Predictions of a model fitted to DFT (not simulated directly)

Formula, Theory, Remark, Predicted optical band gap (Tauc) [eV]
amorphous Sr35.68Al10.33Ge0.94O53.05, ML-r²SCAN with HSE06's shift, a learned potential made the glass; this method failed a lab check, 4.21
amorphous AsSbSe (atomic ratio As:Sb:Se = 5:29:66), ML-r²SCAN with HSE06's shift, a learned potential made the glass; this method failed a lab check, 1.29
amorphous P79Si21 oxide, ML-r²SCAN with HSE06's shift, a learned potential made the glass; this method failed a lab check, 7.42
amorphous Hf58Ti26La16 oxide, ML-r²SCAN with HSE06's shift, a learned potential made the glass; this method failed a lab check, 4.42
amorphous Ti20.6Sr7Nb4.2Zr3.1O65, ML-r²SCAN with HSE06's shift, a learned potential made the glass; this method failed a lab check, 4.26
amorphous Ta13.1Ti9.7Hf8.4O68.8, ML-r²SCAN with HSE06's shift, a learned potential made the glass; this method failed a lab check, 4.35
amorphous Ir76Y24 oxynitride with 8% N, ML-r²SCAN with HSE06's shift, a learned potential made the glass; this method failed a lab check, 3.52
amorphous Mg22.4Ti18.4O59.2, ML-r²SCAN with HSE06's shift, a learned potential made the glass; this method failed a lab check, 4.36
amorphous Ti61P39 oxide, ML-r²SCAN with HSE06's shift, a learned potential made the glass; this method failed a lab check, 4.17
amorphous La28.8Al18.4O16.9N35.9, ML-r²SCAN with HSE06's shift, a learned potential made the glass; this method failed a lab check, 2.92
amorphous GeAsTeSe (atomic ratio Ge:As:Te:Se = 24:10:13:53), ML-r²SCAN with HSE06's shift, a learned potential made the glass; this method failed a lab check, 1.31
amorphous Fe78Si12Ti10 oxide, ML-r²SCAN with HSE06's shift, a learned potential made the glass; this method failed a lab check, 4.00
amorphous Zr73Mg27 oxide, ML-r²SCAN with HSE06's shift, a learned potential made the glass; this method failed a lab check, 5.23
amorphous Y23.5Zr15O54.1N7.4, ML-r²SCAN with HSE06's shift, a learned potential made the glass; this method failed a lab check, 3.93
amorphous Ba22Zr10.6Hf8.1O59.3, ML-r²SCAN with HSE06's shift, a learned potential made the glass; this method failed a lab check, 5.02
amorphous InScGeTe (atomic ratio In:Sc:Ge:Te = 55:20:15:10), ML-r²SCAN with HSE06's shift, a learned potential made the glass; this method failed a lab check, 1.14
amorphous Mg22.4Si18.4O59.2, ML-r²SCAN with HSE06's shift, a learned potential made the glass; this method failed a lab check, 5.71
amorphous Hf64Ti16Zr16Ba4 oxide, ML-r²SCAN with HSE06's shift, a learned potential made the glass; this method failed a lab check, 4.42
amorphous GeSiTeS (atomic ratio Ge:Si:Te:S = 45:13:33:9), ML-r²SCAN with HSE06's shift, a learned potential made the glass; this method failed a lab check, 0.56
amorphous InGeTeSe (atomic ratio In:Ge:Te:Se = 15:9:22:54), ML-r²SCAN with HSE06's shift, a learned potential made the glass; this method failed a lab check, 1.08
amorphous GaGeSi (atomic ratio Ga:Ge:Si = 58:15:27), ML-r²SCAN with HSE06's shift, a learned potential made the glass; this method failed a lab check, 0.99
amorphous Zr12.7Y7Nb7Hf6.7O66.7, ML-r²SCAN with HSE06's shift, a learned potential made the glass; this method failed a lab check, 4.51
amorphous Al22.1Hf9Nb5.1O63.8, ML-r²SCAN with HSE06's shift, a learned potential made the glass; this method failed a lab check, 4.46
amorphous GeTeSeS (atomic ratio Ge:Te:Se:S = 20:19:18:43), ML-r²SCAN with HSE06's shift, a learned potential made the glass; this method failed a lab check, 1.39